| crystal | theory | remark | hole barrier from the first layer into the second [eV] |
|---|---|---|---|
| β-Al1.25Ga0.75O3/β-Ga2O3 on β-Ga2O3(−201) | an ML model of a dielectric-dependent hybrid with spin–orbit coupling | this method failed a lab check | -0.3 |
| BaTiO3/BaZr0.5Ti0.5O3 heterojunction grown on Sr0.5Pb0.5Sn0.75Ti0.25O3(001) | an ML model of a dielectric-dependent hybrid with spin–orbit coupling | this method failed a lab check | 0.4 |
| SrHf0.75Ti0.25O3/Sr0.5Pb0.5HfO3 heterojunction grown on Ba0.5Pb0.5SnO3(001) | an ML model of a dielectric-dependent hybrid with spin–orbit coupling | this method failed a lab check | -0.9 |
| PbHfO3/NaNb0.75Sb0.25O3 heterojunction grown on BaTiO3(001) | an ML model of a dielectric-dependent hybrid with spin–orbit coupling | this method failed a lab check | 0.9 |
| PbSnO3/KTaO3 on BaTiO3(001) | an ML model of a dielectric-dependent hybrid with spin–orbit coupling | this method failed a lab check | 0.6 |
| NaTa0.5Sb0.5O3/AgTa0.25Nb0.75O3 on SrZrO3(001) | an ML model of a dielectric-dependent hybrid with spin–orbit coupling | this method failed a lab check | -1.0 |
| β-Ga2O3/β-Al0.5In0.5GaO3 heterojunction grown on β-Al0.75Ga1.25O3(001) | an ML model of a dielectric-dependent hybrid with spin–orbit coupling | this method failed a lab check | -0.3 |
| β-AlIn0.25Ga0.75O3/β-Ga2O3 heterojunction grown on β-Al1.25Ga0.75O3(−201) | an ML model of a dielectric-dependent hybrid with spin–orbit coupling | this method failed a lab check | 0.0 |
| β-(In0.25Ga0.75)2O3/β-Ga2O3 heterojunction grown on β-In0.25Ga1.75O3(−201) | an ML model of a dielectric-dependent hybrid with spin–orbit coupling | this method failed a lab check | 0.2 |
| NaTaO3/CaHfO3 heterojunction grown on PbSn0.5Ti0.5O3(001) | an ML model of a dielectric-dependent hybrid with spin–orbit coupling | this method failed a lab check | 0.3 |
| β-Al2O3/β-Al1.25In0.25Ga0.5O3 on β-Al0.5Ga1.5O3(010) | an ML model of a dielectric-dependent hybrid with spin–orbit coupling | this method failed a lab check | 0.0 |
| LaAl0.75Sc0.25O3/AgTa0.5Nb0.5O3 on Ba0.5Pb0.5Hf0.25Sn0.75O3(001) | an ML model of a dielectric-dependent hybrid with spin–orbit coupling | this method failed a lab check | -0.6 |
| β-Al0.75Ga1.25O3/β-Al1.5In0.25Ga0.25O3 on β-Al0.5Ga1.5O3(010) | an ML model of a dielectric-dependent hybrid with spin–orbit coupling | this method failed a lab check | 0.2 |
| KNbO3/SrZr0.75Hf0.25O3 heterojunction grown on BaZr0.25Ti0.75O3(001) | an ML model of a dielectric-dependent hybrid with spin–orbit coupling | this method failed a lab check | 0.6 |
| LaAlO3/LaAl0.25Lu0.75O3 heterojunction grown on AgSbO3(001) | an ML model of a dielectric-dependent hybrid with spin–orbit coupling | this method failed a lab check | -0.5 |
| BaTiO3/PbSn0.75Ti0.25O3 heterojunction grown on Sr0.5Pb0.5Sn0.75Ti0.25O3(001) | an ML model of a dielectric-dependent hybrid with spin–orbit coupling | this method failed a lab check | -0.4 |
| β-AlGaO3/β-Al0.75In0.5Ga0.75O3 on β-Al0.25Ga1.75O3(−201) | an ML model of a dielectric-dependent hybrid with spin–orbit coupling | this method failed a lab check | -0.5 |
| CaSn0.25Ti0.75O3/AgTa0.25Nb0.75O3 heterojunction grown on KNbO3(001) | an ML model of a dielectric-dependent hybrid with spin–orbit coupling | this method failed a lab check | -0.9 |
| β-Ga2O3/β-(In0.25Ga0.75)2O3 heterojunction grown on β-Al0.75In0.25GaO3(001) | an ML model of a dielectric-dependent hybrid with spin–orbit coupling | this method failed a lab check | -0.1 |
| PbHf0.5Sn0.5O3/PbZr0.5Hf0.5O3 heterojunction grown on PbSnO3(001) | an ML model of a dielectric-dependent hybrid with spin–orbit coupling | this method failed a lab check | -0.1 |
| β-Ga2O3/β-(Al0.625Ga0.375)2O3 heterojunction grown on β-Al0.5Ga1.5O3(−201) | an ML model of a dielectric-dependent hybrid with spin–orbit coupling | this method failed a lab check | 0.3 |
| BaHf0.5Ti0.5O3/CaHfO3 heterojunction grown on PbHf0.25Ti0.75O3(001) | an ML model of a dielectric-dependent hybrid with spin–orbit coupling | this method failed a lab check | 0.3 |
| La0.5Bi0.5Al0.75Sc0.25O3/Ba0.5Sr0.5TiO3 heterojunction grown on NaTa0.75Nb0.25O3(001) | an ML model of a dielectric-dependent hybrid with spin–orbit coupling | this method failed a lab check | 0.1 |
| PbSnO3/KNbO3 heterojunction grown on NaSbO3(001) | an ML model of a dielectric-dependent hybrid with spin–orbit coupling | this method failed a lab check | 0.7 |
| BiAlO3/SrHf0.5Ti0.5O3 on LaAl0.5Ga0.5O3(001) | an ML model of a dielectric-dependent hybrid with spin–orbit coupling | this method failed a lab check | 0.9 |
| LaScO3/La0.5Bi0.5Al0.25Sc0.75O3 heterojunction grown on Ba0.5Sr0.5ZrO3(001) | an ML model of a dielectric-dependent hybrid with spin–orbit coupling | this method failed a lab check | -0.6 |
| LaAlO3/AgTaO3 heterojunction grown on Ba0.5Sr0.5TiO3(001) | an ML model of a dielectric-dependent hybrid with spin–orbit coupling | this method failed a lab check | -0.5 |
| LaInO3/BaTiO3 heterojunction grown on LaGaO3(001) | an ML model of a dielectric-dependent hybrid with spin–orbit coupling | this method failed a lab check | 0.0 |
| Sr0.5Ca0.5SnO3/PbTiO3 heterojunction grown on LaAl0.25Sc0.75O3(001) | an ML model of a dielectric-dependent hybrid with spin–orbit coupling | this method failed a lab check | -1.9 |
| β-Al0.75In0.5Ga0.75O3/β-(Al0.25Ga0.75)2O3 heterojunction grown on β-Al0.5Ga1.5O3(−201) | an ML model of a dielectric-dependent hybrid with spin–orbit coupling | this method failed a lab check | 0.4 |
| SrSn0.5Ti0.5O3/Y0.5Bi0.5ScO3 heterojunction grown on PrScO3(001) | an ML model of a dielectric-dependent hybrid with spin–orbit coupling | this method failed a lab check | -1.1 |
| β-AlGaO3/β-Lu2O3 on β-Al0.25Ga1.75O3(001) | an ML model of a dielectric-dependent hybrid with spin–orbit coupling | this method failed a lab check | -0.7 |